Estimates from a network trained on simulations (not first-principles results):

With ML-r²SCAN, we obtain for lanthanum aluminum silver boride (La₂Al₄AgB) (space group P3̄1c, trigonal) a formation energy of -0.40 eV/atom.
With ML-r²SCAN, we obtain for intermetallic FeIn₆Pd₁₂ (space group R3̄, rhombohedral) an estimated band gap of 0.00 eV.
Calculations on Cu(111) on top of spinel-structured ZnAl₂O₄(001) with ML-r2SCAN+rVV10 with HSE06 band edges yield an n-SBH of 2.64 eV.
Calculations on amorphous 50.7SiO₂-24.6La₂O₃-24.6Al₂O₃ (mol%) with an ML model of a learned potential yield a specific mass of 4.00 g/cm^3.